Within ML-r2SCAN meta-GGA, Sc12TiGa4Cu8 (Immm) is found to have a longitudinal wave speed c$_{L}$ of 5.44 km s⁻¹.